Surrogate-model predictions

A Mn–Ag defect pair (Mnᵢ–Ag_Si) in silicon-I was studied in ML-DFT-HSE06 (remark: shallow levels aren't counted), where its (+2/+1) thermodynamic transition level above the valence band edge equals 0.09 eV.

A F–Mg defect pair (Fᵢ–Mg_Al) in alpha-alumina was studied in ML-DFT-HSE06, where its association energy (energy cost of separating the pair) for (Mg_Al-Fᵢ)[+1] formed from Mg_Al[0] + Fᵢ[+1] equals 0.71 eV.

Interstitial C next to interstitial H in HfO2 (Pca21) was studied in ML-estimated DFT-HSE06, where its association energy (energy cost of separating the pair) for (Cᵢ-Hᵢ)[+1] formed from Cᵢ[0] + Hᵢ[+1] equals 0.64 eV.

Within ML-predicted DFT-r2SCAN, migration of the As interstitial in α-quartz silica (+3 charge state) is found to have a migration barrier of 0.61 eV.

Interstitial Ga next to interstitial N in wurtzite GaN (P63mc) was studied in ML-DFT-HSE06 (remark: shallow levels aren't counted), where its (+2/0) thermodynamic transition level above the valence band edge equals 2.44 eV.

A N–Sn defect pair (Nᵢ–Sn_Ge) in diamond-cubic germanium (Fd3̄m) was studied in ML-predicted DFT-HSE06, where its association energy (energy cost of separating the pair) for (Sn_Ge-Nᵢ)[-1] formed from Sn_Ge[0] + Nᵢ[-1] equals 0.08 eV.

Within ML-estimated DFT-HSE06, a Sn–Si defect pair (Sn_B–Si_B) in cubic boron nitride is found to have an association energy (energy cost of separating the pair) for neutral defects of 1.62 eV.

Within ML-estimated DFT-r2SCAN, V_Ni-mediated N_Ni diffusion in fcc nickel is found to have a migration barrier of 1.25 eV.

A vacancy–Al defect pair (V_O–Al_In) in IGZO (InGaZnO₄) (P2/m) (alloy in an ordered configuration) was studied in estimated DFT-HSE06 (remark: shallow levels aren't counted), where its (+2/0) thermodynamic transition level above the valence band edge equals 2.76 eV.

Within ML-predicted DFT-HSE06, a Li–Cd defect pair (Li_Si–Cd_Si) in sinoite (disilicon dinitride oxide) (remark: shallow levels aren't counted) is found to have a (-3/-4) thermodynamic transition level below the conduction band edge of 3.21 eV.

Within ML-estimated DFT-HSE06, Nb on Zr's site next to Ta on Zr's site in monoclinic ZrO2 (P21/c) (remark: shallow levels aren't counted) is found to have a (+1/0) thermodynamic transition level above the valence band edge of 4.23 eV.

Sc migration by the vacancy mechanism in SiC (P63mc) (4H, on Si's site, paired with a vacancy of Si, charge -1) was studied in ML-predicted DFT-HSE06, where its migration barrier equals 4.57 eV.

A Sr–Ge defect pair (Sr_Mo–Ge_Mo) in 2H-molybdenum disulfide was studied in ML-predicted DFT-HSE06, where its association energy (energy cost of separating the pair) for (Ge_Mo-Sr_Mo)[-3] formed from Ge_Mo[-1] + Sr_Mo[-2] equals -0.25 eV.

A Ga–Sn defect pair (Gaᵢ–Sn_Ga) in monoclinic gallium oxide was studied in ML-predicted DFT-HSE06 (remark: shallow levels aren't counted), where its (+2/0) thermodynamic transition level above the valence band edge equals 4.18 eV.

Within ML-DFT-HSE06, Sc on In's site next to a vacancy of O in bixbyite In2O3 (Ia-3) is found to have an association energy (energy cost of separating the pair) for Fermi level at the conduction band minimum of -0.01 eV.

Within ML-estimated DFT-HSE06, S on Se's site next to Ti on W's site in 2H-WSe2 (P63/mmc) is found to have an association energy (energy cost of separating the pair) for neutral defects of 0.16 eV.